* trigonal ZrTe2(0001)/CrB-type TaB(001) interface: ML-r2SCAN+rVV10 (remark: this method failed a lab check) work of separation 1.2 J/m²
* B0.579C0.158N0.263:H glass (43 at.% H, 2.002 g/cc): ML-r2SCAN+rVV10 (remark: a learned potential made the glass) Young's modulus 170 GPa
* amorphous Li44Nb34Al22 oxide: ML-r2SCAN+rVV10 (remark: a learned potential made the glass) Young's modulus 87 GPa
* Ba2CaMg2O15Ti5 in Pm: ML-DD-r2SCANH with spin-orbit coupling estimated band gap 4.4 eV
* SSi2Te3Y6 in C2/m: ML-r2SCAN+rVV10 bulk modulus 72 GPa
* BaCaTa2P2O12 in P-1, Ca migration by the vacancy mechanism, charge: 2, path: the easiest: ML-HSE06 on a learned potential's paths migration barrier 2.1 eV
* In–Te–Se glass (39 at.% In, 35 at.% Te and 26 at.% Se): ML-r2SCAN+rVV10 (remark: a learned potential made the glass) density 5.6 g/cm³
* Fe2MnNiSi4 in R-3m: ML-r²SCAN bulk modulus 217 GPa
* InMo3 in Pbam, Mo_i diffusion, path: the easiest: ML-r2SCAN on a learned potential's paths migration barrier 0.4 eV
* Mg2La on a 6H-SiC(000-1) substrate: ML-r²SCAN interface energy 1.1 J/m²
* Fe2O6W in P-31m, (10-10) surface, from the bulk band edges: ML-HSE06 ionization energy 7.5 eV
* monolayer MoS2 on TaS2: ML-r2SCAN+rVV10 with HSE06 band edges (remark: this method failed a lab check) electron barrier 1.7 eV
* TlBrO in Fmm2: ML-HSEsol static dielectric constant 13
* Eu6H8O in R-3: ML-r²SCAN formation energy -0.9 eV/atom
* LuO3Y in Pnma, (112) surface: ML-r²SCAN ionization energy 5.9 eV
* YRhI6 in C2: ML-r2SCAN+U+rVV10 formation energy -0.9 eV/atom
* RaPtMo2O8 in P-3: ML-r²SCAN hole mass 4 m_e
* Pt5Zn3 in Cmmm, (221) surface: ML-r²SCAN surface energy 1.5 J/m2
* Bi in C2/m, dilute V solute: ML-r2SCAN+rVV10 heat of solution from its element 1.3 eV
* cubic CdF2(110)/orthorhombic OsP2(010) interface: ML-r2SCAN+rVV10 (remark: this method failed a lab check) work of separation 1.1 J/m²
* amorphous Si67Sr27Al6 oxynitride with 26% N: an ML model of a learned potential density 3.2 g/cm³
* LaSc0.5Y0.5O3/Sr0.5Pb0.5Zr0.5Ge0.5O3 heterojunction, pseudomorphic on YLuO3(001): an ML model of a dielectric-dependent hybrid+SOC (remark: this method failed a lab check) hole barrier from the first layer into the second -0.6 eV
* BaGePd4Ru3Si3 in P-1, (012) surface: ML-r²SCAN adsorption energy of H by r2SCAN -0.7 eV
* Gd3O12Y5 in P422: ML-GW (G0W0 from r2SCAN) estimated band gap 6.0 eV
* Eu4OI6 in P63mc, Eu migration by the vacancy mechanism, charge: 2, path: the easiest: ML-r2SCAN+rVV10 on a learned potential's paths migration barrier 1.8 eV
* AlHfZrOx glass (Al:Hf:Zr = 41:35:24): ML-r2SCAN+rVV10 (remark: a learned potential made the glass) Young's modulus 149 GPa
* CuHfSc4 in P4/mmm: ML-r²SCAN bulk modulus 69 GPa
* titanium zirconium silicon oxide glass (Ti0.56Zr0.26Si0.18O2): ML-r2SCAN+rVV10 (remark: a learned potential made the glass) Young's modulus 112 GPa
* AlSiBaOx glass (Al:Si:Ba = 70:27:3): ML-r2SCAN+rVV10 (remark: a learned potential made the glass) density 3.0 g/cm³
* Co5Eu in Cmcm: ML-r²SCAN shear modulus 42 GPa
* Zr3TiIn8MoRu2 in P1: ML-r²SCAN plasma frequency 2.2 eV
* KNaPtO2 in Pmmn, (101) surface, from the bulk band edges: ML-r2SCAN+rVV10 ionization energy 2.4 eV